crystal  symmetry  system  functional  remark  result
BaSnO3–NaTaO3 heterointerface (substrate: K0.5Ag0.5TaO3(001))  -  -  an ML model of a dielectric-dependent hybrid+SOC  this method failed a lab check  electron barrier from the first layer into the second 0.82 eV
Tl2CaSnS4  I-42m  -  ML-r2SCAN+rVV10  -  static dielectric constant 24.0
HfAg2S3  C2/m, monoclinic  neutral vacancy on the sulfur sublattice, S-rich  ML-r2SCAN+rVV10  -  formation energy 2.14 eV
TeMgF6  R-3, rhombohedral  -  ML-DFT (r2SCAN)  -  bulk modulus 19.2 GPa
Cu3AuAl4Te8  P1  -  ML-r2SCAN+rVV10  -  hole mass 0.59 m_e
P-3m1 MgI2(0001) on C2/m MnPS3(001)  -  -  ML-r2SCAN+rVV10 with HSE06 band edges  -  valence offset (film less substrate) 0.01 eV
amorphous Mg0.39Ga0.36In0.18Sn0.07O1.34  -  -  ML-r2SCAN+rVV10  a learned potential made the glass  formation energy -2.24 eV/atom
Ga2Cs2TeS3  Cmm2, orthorhombic  -  ML-r2SCAN+rVV10  -  mean electron effective mass 0.52 electron masses